| compound | symmetry | system | method | remark | result |
|---|---|---|---|---|---|
| H2SeO4 | R32 | - | ML-r²SCAN | - | electron band mass 0.68 mₑ |
| tetragonal BaCu2O2(001) covered by monoclinic InTaO4(010) | - | - | ML-r2SCAN+rVV10 with HSE06 band edges | - | valence band step from the substrate to the film -2.22 eV |
| MnAl2Te2Se2 | P1 | - | ML-r2SCAN+rVV10 | - | bulk modulus B 35.4 GPa |
| PbHfxGe1−xO3 (x = 0.75)–NaTaxSb1−xO3 (x = 0.5) heterointerface grown on CaHfO3(001) | - | - | an ML model of a dielectric-dependent hybrid with spin–orbit coupling | this method failed a lab check | conduction band step from the first layer to the second layer 0.41 eV |
| Nb2SiTe4 | P2_1/c | N replacing Te | ML-HSE | further charges may be stable | (0/1−) level relative to the valence band maximum 0.16 eV |
| NbSi2 on AlGaSb2(001) | - | - | ML-r²SCAN | - | interfacial energy per unit area (γ_int) 1.52 J/m2 |
| In0.4375Ga0.5625As0.875P0.125–In0.3125Al0.5625Ga0.125As heterointerface grown on GaAs(001) | - | - | ML-HSE06 with spin–orbit coupling | this method failed a lab check | valence band step from the second layer to the first layer 0.27 eV |
| tetragonal ScVO4(101) covered by zinc-blende BN(110) | - | - | ML-r2SCAN+rVV10 with HSE06 band edges | - | valence band step from the substrate to the film 1.46 eV |
| RbMnNpO6 | P312 | - | ML-r²SCAN | - | enthalpy of formation -2.37 eV/atom |
| Te3SO12 | P2_1 | - | ML-r²SCAN | - | enthalpy of formation -0.95 eV/atom |
| PdRuCl6 | C2/m | - | ML-r2SCAN+rVV10 | - | electron band mass 5.0 mₑ |
| P-1 HfZrO4(001) [baddeleyite (001)] on I-42d CdSiAs2(110) | - | - | ML-r2SCAN+rVV10 | this method failed a lab check | work of separation 1.03 J/m2 |
| TlPb | P6_3/mmc | - | ML-r²SCAN | - | estimated band gap 0.00 eV |
| amorphous Si7As5Sb12Te76 | - | - | ML-r2SCAN+rVV10 | a learned potential made the glass | Young's modulus 19.1 GPa |
| β-(AlxGa1−x)2O3 (x = 0.625)–β-(AlxGa1−x)2O3 (x = 0.75) heterointerface grown on β-AlIn0.25Ga0.75O3(001) | - | - | an ML model of a dielectric-dependent hybrid with spin–orbit coupling | this method failed a lab check | valence band step from the second layer to the first layer 0.09 eV |
| InxGa1−xAs (x = 0.3125)–In0.5Al0.5As0.5625P0.4375 heterointerface grown on GaAs(001) | - | - | ML-HSE06 with spin–orbit coupling | this method failed a lab check | valence band step from the second layer to the first layer 0.48 eV |
| BiCoScO6 | P312 | - | ML-r2SCAN+U | - | enthalpy of formation -1.71 eV/atom |
| amorphous Ga18Se25S57 | - | - | ML-r2SCAN+D3 | a learned potential made the glass | formation energy -0.20 eV/atom |
| Al4SnO8 | C2/m | - | ML-r2SCANh | - | ε(0) 8.0 |
| Fe(110)/BaF2(111) interface | - | - | ML-r2SCAN+rVV10 with HSE06 band edges | - | barrier height ΦBn 2.87 eV |
| AgInZrS4 | Imma | - | ML-r²SCAN | - | electron band mass 0.34 mₑ |
| AlAs1−xSbx (x = 0.5)–InxAl1−xAs (x = 0.3125) heterointerface grown on InAs0.9375Sb0.0625(110) | - | - | ML-HSE06 with spin–orbit coupling | this method failed a lab check | valence band step from the second layer to the first layer 0.15 eV |
| HfRh | Pmma | - | ML-r²SCAN | - | bare plasma frequency ωpl 4.65 eV |
| TiNbV2Ga2Pt2 | Cmmm | - | ML-r²SCAN | - | shear modulus μ 80 GPa |
| Ba3Mg3Al4In16Sn6P32 | Pmn2_1 | - | ML-r²SCAN | - | enthalpy of formation -0.47 eV/atom |
| trigonal ZrS2(0001) covered by rhombohedral AlF3(10-14), lattice match 2 | - | - | ML-r2SCAN+rVV10 with HSE06 band edges | - | valence band step from the substrate to the film -6.28 eV |
| YGa3O6 | P-1 | interstitial Cl | an ML model of the study of a defect (r2SCAN, against HSE06's band edges) | further charges may be stable | defect formation energy for a midgap Fermi level, minimized over the allowed atomic chemical potentials 4.17 eV |
| Mg(0001)/LaOBr(001) interface | - | - | ML-r2SCAN+rVV10 | this method failed a lab check | work of separation 0.19 J/m2 |
| amorphous (TiO2)0.889(La2O3)0.111 | - | - | ML-r²SCAN | a learned potential made the glass | static dielectric constant 30.0 |
| NbCrN on BeTe(110) | - | - | ML-r²SCAN | - | interfacial energy per unit area (γ_int) 0.43 J/m2 |
| Ba3SnS5 | I4/mcm | K replacing Ba, in the growth that favours it most | ML-r2SCAN+rVV10 with HSE06 band edges | further charges may be stable | defect formation enthalpy with the Fermi energy at midgap -0.20 eV |
| HoPt2Si | Pnma | - | ML-r²SCAN | - | room-temperature resistivity 61 μΩ cm |